Cr₆Ni₂PdO₁₈ (P6₃) by ML-r²SCAN+U+rVV10 -> logarithmic volume derivative of the magnetic moment 0.29
Hf₃VSe₈ (P1̄) by ML-r²SCAN+rVV10 -> logarithmic volume derivative of the magnetic moment 0.25
Ti6InOs (Pm-3) by ML-r2SCAN meta-GGA -> logarithmic volume derivative of the magnetic moment 1.89
γ-GdH₃ by ML-r2SCAN meta-GGA -> logarithmic volume derivative of the magnetic moment 0.02